# A fitted model's guesses for known or invented materials (not first-principles results)

* MgHgAs2O7 (space group No. 15): ML-HSE06 predicted band gap 3.4 eV
* CdHgS2 (space group No. 156), Hg–Cd antisite pair, charge: 0: ML-r2SCAN energy to exchange two nearby atoms 0.0 eV
* junction between lanthanum scandate and Sr0.5Pb0.5TiO3 (substrate: KTa0.25Nb0.75O3(001)): an ML model of a dielectric-dependent hybrid + SOC (remark: this method failed a lab check) hole barrier from the first layer into the second -1.0 eV
* Li3AlSb2 (space group I-42d), (110) surface: ML-r2SCAN+rVV10 surface energy 0.6 J/m2
* Ga2Se5 (space group No. 164): ML-r2SCAN energy of formation -0.4 eV/atom
* YFe6Ga6 (space group No. 71): ML-r2SCAN plasma frequency 3.2 eV
* junction between InGaSb (In content 18.75%) and In0.0625Ga0.9375As0.25Sb0.75 (substrate: GaSb(110)): ML-HSE06 + SOC (remark: this method failed a lab check) hole barrier from the first layer into the second 0.1 eV
* Fm-3m Ir(111) on I4mm BaSrTi2O6(110) [perovskite (100)]: ML-r2SCAN+rVV10 with HSE06 band edges (remark: this method failed a lab check) electron barrier 0.6 eV